Q: What does ML-r²SCAN with hybrid band edges give for Zn<sub>0.6</sub>Dy<sub>0.4</sub>O<sub>1.2</sub>/1L WS<sub>2</sub> (remark: a learned potential made the glass; this method failed a lab check; 4f levels left out)?
A: The electron barrier is 1.37 eV.

Q: What does ML-r²SCAN with hybrid band edges give for amorphous Y0.9Sr0.1O1.45 on monolayer MoTe2 (remark: a learned potential made the glass; this method failed a lab check)?
A: The electron barrier is 2.82 eV.

Task: estimate the ML-r²SCAN with hybrid band edges result for Hf<sub>0.5</sub>La<sub>0.5</sub>O<sub>1.5</sub>N<sub>0.17</sub>/4H-SiC (remark: a learned potential made the glass; this method failed a lab check).
Answer: electron barrier 0.44 eV

Q: What does ML-r²SCAN with hybrid band edges give for TiO<sub>2</sub>/1L MoSe<sub>2</sub> (remark: a learned potential made the glass; this method failed a lab check)?
A: The electron barrier is -0.04 eV.

Q: What does ML-r²SCAN with hybrid band edges give for Pr<sub>0.5</sub>Si<sub>0.5</sub>O<sub>1.07</sub>N<sub>0.46</sub>/Ga<sub>2</sub>AsP (remark: a learned potential made the glass; this method failed a lab check; 4f levels left out)?
A: The electron barrier is 1.74 eV.

Q: What does ML-r²SCAN with hybrid band edges give for Y<sub>0.7</sub>P<sub>0.3</sub>O<sub>1.8</sub>/Ge (remark: a learned potential made the glass; this method failed a lab check)?
A: The electron barrier is 3.40 eV.

Q: What does ML-r²SCAN with hybrid band edges give for GaN<sub>0.78</sub>O<sub>0.33</sub>/GaN (remark: a learned potential made the glass; this method failed a lab check)?
A: The electron barrier is 0.00 eV.

Task: estimate the ML-r²SCAN with hybrid band edges result for amorphous Al0.5Zr0.5O1.07N0.46 on Ga2AsP (remark: a learned potential made the glass; this method failed a lab check).
Answer: electron barrier 0.95 eV

Task: estimate the ML-r²SCAN with hybrid band edges result for GaN covered by amorphous MgCuO₂ (remark: a learned potential made the glass; this method failed a lab check).
Answer: electron barrier 0.42 eV

Task: estimate the ML-r²SCAN with hybrid band edges result for Ga<sub>0.6</sub>B<sub>0.4</sub>O<sub>1.29</sub>N<sub>0.14</sub>/4H-SiC (remark: a learned potential made the glass; this method failed a lab check).
Answer: electron barrier 0.05 eV

Task: estimate the ML-r²SCAN with hybrid band edges result for Lu<sub>2</sub>Ba<sub>2</sub>O<sub>5</sub>/4H-SiC (remark: a learned potential made the glass; this method failed a lab check).
Answer: electron barrier -0.17 eV

Q: What does ML-r²SCAN with hybrid band edges give for amorphous Mg0.8Si0.2O1.2 on 3C-SiC (remark: a learned potential made the glass; this method failed a lab check)?
A: The electron barrier is 3.03 eV.

Task: estimate the ML-r²SCAN with hybrid band edges result for Y<sub>0.9</sub>Dy<sub>0.1</sub>O<sub>1.29</sub>N<sub>0.14</sub>/SiGe (remark: a learned potential made the glass; this method failed a lab check; 4f levels left out).
Answer: electron barrier 1.71 eV

Q: What does ML-r²SCAN with hybrid band edges give for Si<sub>0.9</sub>Mg<sub>0.1</sub>O<sub>1.9</sub>/1L WSe<sub>2</sub> (remark: a learned potential made the glass; this method failed a lab check)?
A: The electron barrier is 2.14 eV.

Task: estimate the ML-r²SCAN with hybrid band edges result for Si<sub>0.2</sub>Sn<sub>0.8</sub>O<sub>2</sub>/1L MoS<sub>2</sub> (remark: a learned potential made the glass; this method failed a lab check).
Answer: electron barrier -1.05 eV

Q: What does ML-r²SCAN with hybrid band edges give for Hf<sub>0.6</sub>Sc<sub>0.4</sub>O<sub>1.1</sub>P<sub>0.47</sub>/GaN (remark: a learned potential made the glass; this method failed a lab check)?
A: The electron barrier is 1.03 eV.

Task: estimate the ML-r²SCAN with hybrid band edges result for amorphous Al0.5Sr0.5O0.91N0.23 on monolayer WS2 (remark: a learned potential made the glass; this method failed a lab check).
Answer: electron barrier 2.55 eV

Task: estimate the ML-r²SCAN with hybrid band edges result for amorphous ScBO3 on GaN (remark: a learned potential made the glass; this method failed a lab check).
Answer: electron barrier 2.89 eV

Q: What does ML-r²SCAN with hybrid band edges give for amorphous La0.6Ba0.4O1.3 on AlGaAs2 (remark: a learned potential made the glass; this method failed a lab check)?
A: The electron barrier is 0.87 eV.

Q: What does ML-r²SCAN with hybrid band edges give for Nb<sub>0.9</sub>Si<sub>0.1</sub>O<sub>2.45</sub>/1L WS<sub>2</sub> (remark: a learned potential made the glass; this method failed a lab check)?
A: The electron barrier is -0.06 eV.

Task: estimate the ML-r²SCAN with hybrid band edges result for amorphous Ge2Tb2O7 on GaN (remark: a learned potential made the glass; this method failed a lab check; 4f levels left out).
Answer: electron barrier 1.37 eV

Task: estimate the ML-r²SCAN with hybrid band edges result for amorphous Al0.9Be0.1O1.24As0.14 on GaN (remark: a learned potential made the glass; this method failed a lab check).
Answer: electron barrier 2.31 eV

Q: What does ML-r²SCAN with hybrid band edges give for Al<sub>0.9</sub>Sc<sub>0.1</sub>O<sub>0.91</sub>N<sub>0.39</sub>/4H-SiC (remark: a learned potential made the glass; this method failed a lab check)?
A: The electron barrier is 0.70 eV.

Task: estimate the ML-r²SCAN with hybrid band edges result for La<sub>0.8</sub>Nd<sub>0.2</sub>O<sub>1.5</sub>/GaN (remark: a learned potential made the glass; this method failed a lab check; 4f levels left out).
Answer: electron barrier 1.62 eV

Q: What does ML-r²SCAN with hybrid band edges give for amorphous Dy2O3 on GaN (remark: a learned potential made the glass; this method failed a lab check; 4f levels left out)?
A: The electron barrier is 1.20 eV.

Task: estimate the ML-r²SCAN with hybrid band edges result for Hf<sub>0.9</sub>Dy<sub>0.1</sub>O<sub>1.19</sub>N<sub>0.51</sub>/4H-SiC (remark: a learned potential made the glass; this method failed a lab check; 4f levels left out).
Answer: electron barrier 0.13 eV

Task: estimate the ML-r²SCAN with hybrid band edges result for Ba<sub>0.6</sub>Ta<sub>0.4</sub>O<sub>1.6</sub>/GaN (remark: a learned potential made the glass; this method failed a lab check).
Answer: electron barrier 1.78 eV

Q: What does ML-r²SCAN with hybrid band edges give for Si<sub>0.7</sub>Zn<sub>0.3</sub>S<sub>1.7</sub>/1L WS<sub>2</sub> (remark: a learned potential made the glass; this method failed a lab check)?
A: The electron barrier is 1.49 eV.

Q: What does ML-r²SCAN with hybrid band edges give for Ti<sub>0.3</sub>Hf<sub>0.7</sub>O<sub>2</sub>/Ge (remark: a learned potential made the glass; this method failed a lab check)?
A: The electron barrier is 1.96 eV.

Task: estimate the ML-r²SCAN with hybrid band edges result for Pr<sub>0.7</sub>Lu<sub>0.3</sub>O<sub>1.09</sub>N<sub>0.27</sub>/InGaSb<sub>2</sub> (remark: a learned potential made the glass; this method failed a lab check; 4f levels left out).
Answer: electron barrier 2.15 eV

Task: estimate the ML-r²SCAN with hybrid band edges, after melting in r²SCAN result for Sc<sub>2</sub>O<sub>3</sub>/Ge (remark: this method failed a lab check).
Answer: electron barrier 2.59 eV

Q: What does ML-r²SCAN with hybrid band edges give for Al<sub>0.5</sub>Y<sub>0.5</sub>O<sub>1.29</sub>N<sub>0.14</sub>/Si (remark: a learned potential made the glass; this method failed a lab check)?
A: The electron barrier is 1.63 eV.